Estimates, from a fitted model

# ML-estimated highest phonon frequency [wavenumbers]; ML-estimated θ_D [kelvins]
RbGa(NH2)4: 3300, 341
SiS3: 650, 237
Cs3CdPdCl9: 330, 154
As3LaMg3: 290, 325
Fe2.5Ti0.5O4: 700, 506
Hf0.39O4SiZr0.61: 1000, 659
Mg2Al: 310, 400
Gd10Si17: 400, 358
AsP4HO12: 1800, 393
HgGe2N2 [I-42d]: 770, 294
Cd(ClO)2: 850, 200
K(MgH3)MgH2: 1400, 551
GeRuS4: 440, 316
Sr2Ge2Mg3As2P4: 390, 331
OsSi2: 510, 492
Mg2InSbO6: 710, 549